However they are worded, all statements below give machine-learned estimates of the named method's results, not calculations or measurements. Some random noise has been added.

With ML-estimated r2SCAN+rVV10, the relaxed work of separation for an interface holding N at 12.8 atoms per nm² between Al (111) and SnO₂ (110) (rutile type) (remark: this method failed a lab check: a work of adhesion's change between two substrates) is 2.80 J m-2.
Note that the ML-estimated r2SCAN+rVV10 impurity-modified work of separation for a layer of Al (111) on a substrate of LaB₆ (111) (calcium hexaboride type) with 7.8 atoms/nm² of F sandwiched between them (remark: this method has passed no lab check, and failed one on pairs that react) is 0.78 J m-2.
The ML-estimated DFT (r2SCAN) number for the work of separation after relaxation of TiN (001) on SiC (110) (zinc blende structure) with 4.7e14 F atoms per square centimetre between them (remark: not checked against measurements) is 1.0 J m-2.
Question: For the Pt (111)/ZnO (101̄0) (wurtzite type) boundary decorated with a sheet density of 7.0e14 F atoms per cm² (remark: not checked against measurements), what is the relaxed work of separation in ML-estimated DFT (r2SCAN)? Answer: 0.71 J m-2.
